Neural-network predictions for known or invented materials (not first-principles results)

* Ti6ZnC4 [Pmmm]: ML-DFT-r2SCAN plasma frequency 2.84 eV
* monoclinic CsTeSe3 [#14], H interstitial defect, in the growth environment that most promotes this defect: ML-r2SCAN+rVV10 with HSE06 band edges (remark: further charges may be stable) formation energy with Fermi level in mid gap 1.10 eV
* orthorhombic KSnBr3 [#63]: ML-r2SCAN+rVV10 electron effective mass 0.49 electron masses
* monoclinic CsYTeBr2 [#14]: ML-DFT-HSE06 estimated band gap 2.93 eV
* NbSe2/ML ZrS3: ML-r2SCAN+rVV10 unrelaxed work of separation 0.27 J/m²
* Ag3In(VO4)2 [C2/m], (110) surface, from the bulk band edges: ML-DFT-r2SCAN ionization energy 6.56 eV
* orthorhombic K2RhS [#63], neutral S monovacancy, in the sulfur-rich limit: ML-DFT-r2SCAN formation energy 4.31 eV
* cubic Fr2SiCl6 [#225]: ML-r2SCAN+rVV10 hole mass 3.18 m_e
* amorphous As35Si26Pd23Te16: ML-r2SCAN+rVV10 (remark: a learned potential made the glass) Young's modulus 46.8 GPa
* trigonal Y2O3 [#164], substitutional Zn impurity at the Y site: ML-DFT-HSE06 (remark: further charges may be stable) transition level above valence band (0/-1) 0.76 eV
* triclinic MgBe10SnGeP10 [#2], Be monovacancy, in the growth environment that most promotes this defect: ML-r2SCAN with HSE06 band edges (remark: further charges may be stable) formation energy with Fermi level in mid gap 1.25 eV
* tetragonal FeHf31 [#139]: ML-DFT-r2SCAN shear modulus 54 GPa
* triclinic W2MoTe4 [#2]: ML-r2SCAN+rVV10 estimated band gap 0.00 eV
* melt-quenched amorphous BLaWOx (B:La:W = 67:19:14): ML-r2SCAN with HSE06's shift (remark: a learned potential made the glass; this method failed a lab check) estimated Tauc gap 4.70 eV
* rock salt-type NaCl(110)/Pt(001) interface: ML-r2SCAN+rVV10 with HSE06 band edges electron barrier 3.14 eV
* tetragonal chalcocite (Cu2S): ML-DFT-r2SCAN electronic permittivity by r2SCAN 11.8
* rhombohedral RhOs3Te8 [#148], (11-20) slab: ML-DFT-r2SCAN work function 4.79 eV
* orthorhombic C4H12Cl4FeF [#28]: ML-r2SCAN+rVV10 formation energy -0.53 eV per atom
* monoclinic Zn2Hf2SbP3 [#5]: ML-DFT-r2SCAN static dielectric constant 19.3
* Na0.5K0.5SbO3–SrTi0.75Sn0.25O3 heterointerface on a (001) K0.5Na0.5TaO3 substrate: an ML model of a dielectric-dependent hybrid + SOC (remark: this method failed a lab check) hole barrier from the first layer into the second -0.60 eV
* orthorhombic Ca3GeO [#74], Ca hopping between interstitial positions, ion charge: 2, path: the easiest: ML-r2SCAN on a learned potential's paths migration barrier 0.20 eV
* tetragonal Hf2Pt2In [#127]: ML-DFT-r2SCAN estimated band gap 0.00 eV
* V2AlC [R3m]: ML-DFT-r2SCAN (remark: without LO-TO splitting) highest zone-center phonon 679 cm⁻¹
* melt-quenched amorphous TaTiZrOx (Ta:Ti:Zr = 55:34:11): ML-DFT-r2SCAN (remark: a learned potential made the glass) static dielectric constant 22.4